Estimated by a model fitted to DFT

* β′-NbRu (101)/cubic AlSb (110) junction: ML-r2SCAN+rVV10 (remark: this method failed a lab check: work of separation) work of separation 2.45 J/m²
* tetragonal W2B (001)/rhombohedral LaCuO3 (01-12) junction: ML-r2SCAN+rVV10 work of separation 6.57 J/m²
* Fm-3m Ca(110) on P42/mnm SnO2(110): ML-r2SCAN+rVV10 (remark: this method failed a lab check: work of separation) work of separation 2.41 J/m²
* hexagonal Ru (10-11)/orthorhombic RuSb2 (110) junction: ML-r2SCAN+rVV10 (remark: this method failed a lab check: work of separation) work of separation 2.71 J/m²
* cubic GaN (100)/enargite-type Cu3PSe4 (010) junction: ML-r2SCAN+rVV10 work of separation 1.79 J/m²
* fcc Cu (110)/rhombohedral RbIO3 (11-20) junction: ML-r2SCAN+rVV10 (remark: this method failed a lab check: work of separation) work of separation 1.01 J/m²
* cubic HoTe (100)/tetragonal CuMnAs (100) junction: ML-r2SCAN+rVV10 work of separation 1.37 J/m²
* Mn5Si3-type Y5Si3 (0001)/orthorhombic RuGa2 (010) junction: ML-r2SCAN+rVV10 (remark: this method failed a lab check: work of separation) work of separation 3.25 J/m²
* hexagonal PtSn (10-10)/cubic NaCl (110) junction: ML-r2SCAN+rVV10 (remark: this method failed a lab check: work of separation) work of separation 0.54 J/m²
* Y (0001) on a Ta-terminated TaN (0001) (ε-TaN type) substrate: ML-r2SCAN+rVV10 (remark: this method has passed no lab check, and failed one on pairs that react) work of separation 4.13 J/m²
* tetragonal MnPd (001)/monoclinic HfTe3 (001) junction: ML-r2SCAN+rVV10 work of separation 1.96 J/m²
* tetragonal Y2BiO2 (001)/orthorhombic NiGe (011) junction: ML-r2SCAN+rVV10 work of separation 2.38 J/m²
* NaCl-type LiH (100)/palmierite-type Sr3V2O8 (0001) junction: ML-r2SCAN+rVV10 work of separation 0.55 J/m²
* Im-3m Ta(100) on Fm-3m Pt(100): ML-r2SCAN+rVV10 work of separation 5.78 J/m²
* cubic Pd3Sn (111)/hexagonal BaAg5 (0001) junction: ML-r2SCAN+rVV10 work of separation 2.34 J/m²
* hexagonal Mg (10-11)/tetragonal TaO2 (100) junction: ML-r2SCAN+rVV10 work of separation 1.2 J/m²
* cubic C (100)/cubic MgTe2 (100) junction: ML-r2SCAN+rVV10 work of separation 1.34 J/m²
* Rh(111) on TaN(001) (rock salt structure): ML-r2SCAN+rVV10 (remark: this method has passed no lab check, and failed one on pairs that react) work of separation 4.59 J/m²
* C2/m In2Ge2O7(110) on P21/c TaON(11-1): ML-r2SCAN+rVV10 work of separation 1.97 J/m²
* tetragonal Zr3GeO8 (001)/cubic RbBr (100) junction: ML-r2SCAN+rVV10 work of separation 0.39 J/m²
* NaCl-type NaH (100)/α-Mg3Sb2 (0001) junction: ML-r2SCAN+rVV10 work of separation 0.64 J/m²
* orthorhombic YGe3 (010)/orthorhombic HfSi (001) junction: ML-r2SCAN+rVV10 work of separation 2.45 J/m²
* CuAu (101) on a B-type pentoxide-structured Ta2O5 (111) substrate: ML-r2SCAN+rVV10 (remark: this method failed a lab check: a work of adhesion's change between two substrates) work of separation 0.68 J/m²
* cubic SiGe (110)/orthorhombic GeSe (001) junction: ML-r2SCAN+rVV10 work of separation 1.23 J/m²
* Pm-3m ZrRh3(100) on P21/c TaON(111): ML-r2SCAN+rVV10 (remark: this method failed a lab check: work of separation) work of separation 2.62 J/m²
* perovskite NdRhO3 (100)/rhombohedral Ba2NF (0001) junction: ML-r2SCAN+rVV10 work of separation 1.59 J/m²
* cubic V3Sn (100)/scheelite-type HfGeO4 (001) junction: ML-r2SCAN+rVV10 (remark: this method failed a lab check: work of separation) work of separation 2.6 J/m²
* B1 NaI (110)/half-Heusler ZrCoBi (110) junction: ML-r2SCAN+rVV10 work of separation 1.06 J/m²
* CaFe2O4-type SrY2O4 (001)/cubic RbBr (110) junction: ML-r2SCAN+rVV10 work of separation 0.45 J/m²
* P-3m1 TiSe2(0001) on P4/mmm Ba2Nb5O9(001): ML-r2SCAN+rVV10 work of separation 1.3 J/m²
* Fd-3m ZrMo2(110) on Cmce CoGe2(201): ML-r2SCAN+rVV10 work of separation 3.88 J/m²
* Na (110) on an anti-CdI2-structured Nb2C (01−12) substrate: ML-r2SCAN+rVV10 (remark: this method has passed no lab check, and failed one on pairs that react) work of separation 1.13 J/m²